Surrogate-model predictions for real and hypothetical materials (not simulated directly)

When melt-quenched amorphous Ga–Sb–Te (28 at.% Ga, 4 at.% Sb and 68 at.% Te) is calculated with ML-r²SCAN+rVV10 (remark: a learned potential made the glass), the density is 5.47 g/cm³.